Rough figures, taken from calculations and perturbed at random

- monoclinic HfO2 (space group P21/c), extra F atom between lattice sites with one S atom in place of a host O atom as its nearest neighbour: approximate HSE06 (remark: S_O–F_i can rearrange into a lower defect) +1/-1 thermodynamic level (from VBM) 2.96 eV